Estimates for ideal, clean interfaces

At the surrogate r2SCAN+rVV10 level, cubic LuPd(100) grown on orthorhombic GaO2H(100) (remark: this method failed a lab check: work of separation) shows a work of separation of 2.3 J m⁻².

At the surrogate r2SCAN+rVV10 level, rhombohedral As(0001) grown on cubic LaZn(100) shows a work of separation of 1.91 J m⁻².

According to surrogate r2SCAN+rVV10, Fd-3m MgCu2(111) on Fddd TiSi2(010) has a work of separation of 3.31 J m⁻².

According to surrogate r2SCAN+rVV10, monoclinic Ga2Se3(010) grown on cubic SrN2O6(110) has a work of separation of 0.36 J m⁻².